Formula & Symmetry & Case & Method & Migration barrier [eV] \\
\hline
La$_6$Co$_{13}$Sb & I4/mcm & antimony vacancy migration, path: the easiest & ML-r2SCAN on a learned potential's paths & 2.06 \\
Sr2IrCuAu6 & Fm-3m & Sr migration by the vacancy mechanism, path: the easiest & ML-r2SCAN on a learned potential's paths & 1.50 \\
Mo$_2$C & P$\bar{3}$m1 & molybdenum vacancy migration, path: the easiest & ML-r2SCAN on a learned potential's paths & 2.42 \\
SrMnGeO$_5$ & Pnnm & germanium vacancy migration, ion charge: 2, path: the easiest & ML-HSE06 on a learned potential's paths & 1.96 \\
Ba$_5$Al$_6$O$_{14}$ & Cmc2$_1$ & aluminum vacancy migration, ion charge: 1, path: the easiest & ML-r2SCAN on a learned potential's paths & 1.96 \\
Na2TlNbS4 & Fmm2 & Na migration by the vacancy mechanism, charge: 1, path: the easiest & ML-HSE06 on a learned potential's paths & 0.42 \\
Cs$_5$BiO$_4$ & C2/m & $\mathrm{Cs_{i}}$ migration, ion charge: 1, path: the easiest & ML-r2SCAN on a learned potential's paths & 0.23 \\
CsScHf$_3$O$_8$ & P$\bar{1}$ & oxygen vacancy migration, ion charge: -2, path: the easiest & ML-HSE06 on a learned potential's paths & 0.84 \\
Ca$_2$MgCu$_2$ & P4/mbm & $\mathrm{Cu_{i}}$ migration, path: the easiest & ML-r2SCAN on a learned potential's paths & 0.23 \\
orthorhombic W$_2$C & - & tungsten vacancy migration, path: the easiest & ML-r2SCAN on a learned potential's paths & 2.78 \\
HgMgTe2 & P-4m2 & Te migration by the vacancy mechanism, charge: -2, path: the easiest & ML-HSE06 on a learned potential's paths & 0.96 \\
Tm2Sn2O7 & Fd-3m & O migration by the vacancy mechanism, charge: -2, path: the easiest & ML-r2SCAN on a learned potential's paths & 0.77 \\
Sc$_2$Pd$_3$Al & P$\bar{3}$m1 & $\mathrm{Sc_{i}}$ migration, path: the easiest & ML-r2SCAN on a learned potential's paths & 0.62 \\
Mg$_2$Ge$_2$SbP$_3$ & C2 & $\mathrm{Mg_{i}}$ migration, ion charge: 2, path: the easiest & ML-HSE06 on a learned potential's paths & 0.48 \\
V$_3$Ge$_2$Si$_4$ & C222 & silicon vacancy migration, path: the easiest & ML-r2SCAN on a learned potential's paths & 0.62 \\
Tb$_2$Ti$_2$O$_5$S$_2$ & I4/mmm & $\mathrm{Ti_{i}}$ migration, ion charge: 2, path: the easiest & ML-HSE06 on a learned potential's paths & 1.50 \\
Ba$_3$GaN$_3$HF & Cc & gallium vacancy migration, ion charge: 1, path: the easiest & ML-r2SCAN on a learned potential's paths & 1.86 \\
AgScMo2O8 & I-4m2 & Ag migration by the vacancy mechanism, charge: 1, path: the easiest & ML-HSE06 on a learned potential's paths & 1.35 \\
ZnAlSbS & R3m & Zn migration by the vacancy mechanism, charge: 2, path: the easiest & ML-r2SCAN+rVV10 on a learned potential's paths & 0.82 \\
CsK$_2$O$_3$ & Fmmm & potassium vacancy migration, ion charge: 1, path: the easiest & ML-HSE06 on a learned potential's paths & 0.47 \\
ZnZrO$_3$ & R$\bar{3}$ & zinc vacancy migration, ion charge: 2, path: the easiest & ML-HSE06 on a learned potential's paths & 0.99 \\
CaAlIO6 & P312 & O migration by the vacancy mechanism, charge: -2, path: the easiest & ML-r2SCAN on a learned potential's paths & 1.25 \\
melilite-type Ba$_2$CoSi$_2$O$_7$ & - & barium vacancy migration, ion charge: 2, path: the easiest & ML-r2SCAN+U on a learned potential's paths & 1.20 \\
SrSi$_4$O$_9$ & P$\bar{6}$c2 & strontium vacancy migration, ion charge: 2, path: the easiest & ML-HSE06 on a learned potential's paths & 2.16 \\
BaCa$_3$Ti$_4$O$_{12}$ & P4/mmm & barium vacancy migration, ion charge: 2, path: the easiest & ML-r2SCAN on a learned potential's paths & 4.55 \\
YbPd$_2$Ge$_3$ & P6/mmm & $\mathrm{Ge_{i}}$ migration, path: the easiest & ML-r2SCAN on a learned potential's paths & 0.32 \\
Y$_2$NbSbO$_8$ & P2$_1$2$_1$2 & yttrium vacancy migration, ion charge: 3, path: the easiest & ML-HSE06 on a learned potential's paths & 2.57 \\
P & I4$_1$/amd & phosphorus vacancy migration, path: the easiest & ML-r2SCAN on a learned potential's paths & 0.57 \\
CaLaPTe & R3m & $\mathrm{P_{i}}$ migration, path: the easiest & ML-r2SCAN+rVV10 on a learned potential's paths & 0.79 \\
Cs$_2$Bi$_2$(SnO$_3$)$_3$F$_2$ & Cm & $\mathrm{F_{i}}$ migration, ion charge: -1, path: the easiest & ML-HSE06 on a learned potential's paths & 0.68 \\
CsKNi(CN)4 & C2/c & K migration by the vacancy mechanism, charge: 2, path: the easiest & ML-r2SCAN on a learned potential's paths & 0.68 \\
BaCuPdTe$_2$Se & Cmcm & copper vacancy migration, ion charge: 1, path: the easiest & ML-r2SCAN+rVV10 on a learned potential's paths & 0.74 \\